{"compound": "ZnPbS2", "space_group": "R3m", "method": "ML-r2SCAN+rVV10 shifted to the HSE06 gap", "birefringence Δn at 589 nm": 0.187}